At the ML-r2SCAN+rVV10 level, monolayer GeSe/PtTe shows a unrelaxed work of separation of 0.4 J/m².

At the ML-r²SCAN level, As₂HgO₆ (P-31m) shows an electronic permittivity by r2SCAN of 4.3.

At the ML-r2SCAN+rVV10 level, AsGa₅NaS₄Se₃Tl (C2/c) shows an estimated band gap of 2.1 eV.

According to ML-r²SCAN, non-crystalline CoNiHf (atomic ratio Co:Ni:Hf = 64:23:13) (remark: a learned potential made the glass; the modulus is about 15% above a fully relaxed glass's) has a Young's modulus of 147 GPa.

According to ML-r²SCAN, Se solute in Co at 850 K has a free energy of segregation to grain boundaries of -0.8 eV.

At the ML-r2SCAN+rVV10 with HSE06 band edges level, tetragonal K₂MgH₄(001) on cubic InP(110) shows a valence offset (film less substrate) of -1.2 eV.

According to ML-r2SCAN+rVV10, AlTeSe glass (atomic ratio Al:Te:Se = 9:80:11) (remark: a learned potential made the glass) has a density of 5.4 g/cm³.

At the ML-HSE level, C₄H₈AgNO₄S₂ (P2₁/c) shows an estimated band gap of 4.1 eV.

At the ML-r2SCAN with HSE06 band edges level, ScCu in contact with AlGaN₂(10-10) (remark: this method failed a lab check) shows an electron barrier of 1.5 eV.

According to ML-HSE, Hf₆K₄O₁₇SnTe (C2/c) has an estimated band gap of 3.4 eV.

According to ML-r2SCAN with HSE06 band edges, ScPd in contact with GaP(110) (remark: this method failed a lab check) has an electron barrier of 1.0 eV.

According to ML-r2SCAN+rVV10, 2L-NbReS₄ (remark: this method failed a lab check) has a work of separation of 0.35 J/m².